Compound & Symmetry & System & Theory & Remark & Result \\
\hline
melt-quenched amorphous Ge22Si31Se47 & - & - & an ML model of a learned potential & - & density 3.7 g/cm³ \\
GdTaO4(001)/Ca4Sb2O(001) & - & - & ML-r2SCAN+rVV10 & this method failed a lab check & work of separation 0.8 J/m² \\
ZnTe/Al0.1875Ga0.8125Sb on GaSb(001) & - & - & ML-HSE06 + spin-orbit coupling & this method failed a lab check & electron barrier from the first layer into the second -0.5 eV \\
Li3Ga2Rh3S9 & Cc & (010) surface, from the bulk band edges & ML-DFT-r2SCAN & - & ionization energy 5.6 eV \\
FrMoO2F3 & Imma & (011) surface & ML-DFT-r2SCAN & - & ionization energy 6.9 eV \\
PbSe(100)/ZnSe2(110) & - & - & ML-r2SCAN+rVV10 with HSE06 band edges & - & valence offset (film less substrate) 0.6 eV \\
BaZr(LaO3)2 & R-3c & (10-10) surface, from the bulk band edges & ML-DFT-HSE06 & - & ionization energy 4.9 eV \\
Ag1 Cu2 Nb1 Te4 & Imma & - & ML-r2SCAN and r2SCAN+rVV10 & - & static dielectric constant 10 \\
(114)-oriented Ba3 Cu4 Ge4 surface & Immm & - & ML-RPBE & - & adsorption energy of OH by RPBE -1.1 eV \\
Be1 Li1 N1 & F-43m & - & ML-DFT-HSE06 & - & predicted band gap 4.0 eV \\
bilayer of Sb2O5 & - & - & ML-r2SCAN+rVV10 & this method failed a lab check & work of separation 0.47 J/m² \\
ZrBi on an AlN(000-1) substrate & - & - & ML-r2SCAN with HSE06 band edges & this method failed a lab check & electron barrier 1.9 eV \\
BeC7H2O6·3H2O & P1 & - & ML-DFT-r2SCAN & without LO-TO splitting & highest zone-center phonon 3503 cm⁻¹ \\
(10-2)-oriented La1 O6 Rh1 Sr1 Ti1 surface & P2_1 & - & ML-DFT-r2SCAN & - & surface energy 1.5 J/m² \\
Cl5 Mg1 Mn1 Rb1 & C2/c & - & ML-r2SCAN+U+rVV10 & - & hole mass 6 m_e \\
NiGa3O3 & Cm & - & ML-GW (G0W0@HSE06) & - & predicted band gap 0.8 eV \\
(210)-oriented Ir3 Nb2 Ta1 surface & P4/mmm & - & ML-DFT-r2SCAN & - & surface energy 2.8 J/m² \\
(31-1)-oriented Ba1 Ga1 Pd1 surface & C2/m & - & ML-DFT-r2SCAN & - & adsorption energy of H by r2SCAN -0.4 eV \\
Ca2 Mo1 Na3 O6 & C2/m & - & ML-DFT-HSE06 & - & electronic permittivity 3.5 \\
Na16In4SnTe12 & I23 & - & ML-DFT-r2SCAN & - & predicted band gap 1.6 eV \\
P63/mcm Nb5N6(10-10) on Fm-3m NdSb(100) & - & - & ML-r2SCAN+rVV10 & this method failed a lab check & work of separation 2.0 J/m² \\
RbHoSe2(11-20)/SnO(001) & - & - & ML-r2SCAN+rVV10 with HSE06 band edges & 4f levels left out & valence offset (film less substrate) -0.8 eV \\
Cr1 Fe1 P2 & Pmc2_1 & interchange of one Cr atom and one Fe atom, charge: 0 & ML-DFT-r2SCAN & - & energy to exchange two nearby atoms 0.6 eV \\
Cu3Au(111) on TiO2(101) (rutile structure) & - & - & ML-r2SCAN+rVV10 with HSE06 band edges & - & electron barrier 0.4 eV \\